Surrogate-model predictions

Q: What does ML-r2SCAN+rVV10 give for body-centered cubic Nb (110)/TaN (10-10) (P-62m)?
A: The work of separation W<sub>sep</sub> is 5.1 J/m^2.

Q: What does ML-r2SCAN+rVV10 give for H-phase Ti<sub>2</sub>AlN (0001)/Cu3Au-type VIr<sub>3</sub> (111)?
A: The work of separation W<sub>sep</sub> is 5.82 J/m^2.

Task: estimate the ML-r2SCAN+rVV10 result for hexagonal Mg (10-11)/hexagonal Tb (10-10).
Answer: work of separation W<sub>sep</sub> 1.76 J/m^2

Q: What does ML-r2SCAN+rVV10 give for hexagonal close-packed Lu (10-10)/rhombohedral Sr<sub>2</sub>NI (0001) (remark: this method failed a lab check: work of separation)?
A: The work of separation W<sub>sep</sub> is 0.6 J/m^2.

Task: estimate the ML-r2SCAN+rVV10 result for hexagonal LaCu<sub>2</sub> (10-11)/trigonal CaMg<sub>2</sub>N<sub>2</sub> (10-11) (remark: this method failed a lab check: work of separation).
Answer: work of separation W<sub>sep</sub> 1.11 J/m^2

Task: estimate the ML-r2SCAN+rVV10 result for C2/c V2Se9(110) on Pnma SrZrO3(010).
Answer: work of separation W<sub>sep</sub> 0.5 J/m^2

Q: What does ML-r2SCAN+rVV10 give for trigonal Mg<sub>3</sub>Sb<sub>2</sub> (0001)/cubic K<sub>2</sub>Se (111)?
A: The work of separation W<sub>sep</sub> is 0.58 J/m^2.

Task: estimate the ML-r2SCAN+rVV10 result for L12 PaIr<sub>3</sub> (100)/tetragonal Ca<sub>4</sub>Sb<sub>2</sub>O (001) (remark: this method failed a lab check: work of separation).
Answer: work of separation W<sub>sep</sub> 2.15 J/m^2

Q: What does ML-r2SCAN+rVV10 give for orthorhombic CaAg (111)/rhombohedral RbSmO<sub>2</sub> (0001) (remark: this method failed a lab check: work of separation)?
A: The work of separation W<sub>sep</sub> is 0.26 J/m^2.

Q: What does ML-r2SCAN+rVV10 give for cubic CoSi (111)/tetragonal CoSn<sub>2</sub> (100)?
A: The work of separation W<sub>sep</sub> is 2.51 J/m^2.

Q: What does ML-r2SCAN+rVV10 give for tetragonal CuAl<sub>2</sub> (110)/trigonal Sb<sub>2</sub>Te (0001)?
A: The work of separation W<sub>sep</sub> is 0.86 J/m^2.

Task: estimate the ML-r2SCAN+rVV10 result for trigonal Ti<sub>2</sub>O (01-11)/C49 ZrSi<sub>2</sub> (010).
Answer: work of separation W<sub>sep</sub> 3.69 J/m^2